Calculated results with some random noise added

Q: What does approximate HSE06 give for the Ca_Ga-V_Ga pair in wurtzite GaN (remark: Ca_Ga–v_Ga can rearrange into a lower defect)?
A: The binding energy of the complex formed via Ca_Ga(-1) + v_Ga(-2) → Ca_Ga–v_Ga(-3) is -0.78 eV.

Task: estimate the approximate HSE06 result for a vacancy left by a missing Y atom directly beside Al substituting for Y in bixbyite Y2O3 (remark: the host may rearrange around Al_Y–v_Y(0)).
Answer: binding energy (positive if they attract) (Al_Y(0) + v_Y(0) → Al_Y–v_Y(0)) 1.01 eV

Q: What does approximate HSE06 give for N at an O site beside N at an O site in theta-Al2O3?
A: The equilibrium binding energy at the conduction band's bottom is -0.39 eV.

Task: estimate the approximate HSE06 result for a vacancy of Hf next to a vacancy of O in polar orthorhombic HfO2 (remark: v_Hf–v_O(-4) may not be converged; v_Hf(-4) may not be converged; v_Hf can rearrange into a lower defect).
Answer: binding energy (positive if they attract) (v_Hf(-4) + v_O(0) → v_Hf–v_O(-4)) 0.25 eV